None of the values below was calculated or measured; each is a machine-learned estimate of what the named method would yield. Some random noise has been added.

Surrogate HSE06 puts the neutral-pair binding energy (positive when the pair is more stable than its separate neutral parts) for an added Li atom on top of the layer immediately neighbouring one Hf atom adsorbed on the sheet in monolayer WS2 at 2.5 eV.
Note on a single C interstitial where ScGe meets SiGe(110) (remark: an idealized interface): best-site segregation energy (interface minus semiconductor interior) with surrogate r2SCAN is about -1.9 eV.
The surrogate r2SCAN number for the impurity-modified work of separation of Rh(111) in contact with Si-ended La2SiO5(010) (X1 oxyorthosilicate structure) across an interface containing an amount of C equivalent to 0.80 ML (remark: not checked against measurements) is about 0.6 J/m2.
Using surrogate HSE06, we find that the neutral binding energy (referenced to the two isolated neutral defects, positive if pairing is favoured) for B on a host lattice site directly beside an interstitial Ag atom in germanium is about 0.9 eV.
For interstitial H directly beside the Fe_i defect in SnO2 (P42/mnm) (remark: all defects neutral), surrogate HSE06 gives the pairwise binding energy as 0.60 eV.
The defect-defect binding energy that surrogate HSE06 assigns to a pair of adjacent defects in Sc2O3 (Ia-3) comprising In on the Sc sublattice and a vacancy on the Sc sublattice (remark: all defects neutral) is -0.37 eV.
System: interstitial Cu directly beside the Nb-on-Si substitution in SiGe; functional: surrogate HSE06; pair dissociation energy (energy needed to split the neutral pair into isolated neutral defects): 2.69 eV.
Checked the surrogate HSE06 binding energy (cost of moving the two defects far apart, all species neutral) for the defect formed when a vacancy on the C sublattice captures an interstitial W atom in 4H-SiC and got about 4.62 eV.
Method: surrogate HSE06; property: neutral-pair binding energy (positive when the pair is more stable than its separate neutral parts); structure: As occupying one O site immediately neighbouring an extra Pd atom between lattice sites in cuprite Cu2O; value: about 2.30 eV.
For the RuAl(110)/YAlO3(100) (orthorhombic perovskite structure) stack with 6.6e14 N atoms per square centimetre between the layers (remark: this method failed a lab check: a work of adhesion's change between two substrates), the work of adhesion (energy per area to part the interface into relaxed surfaces, leaving the impurity where the energy is lower) at the surrogate r2SCAN+rVV10 level of theory is 1.49 J/m2.
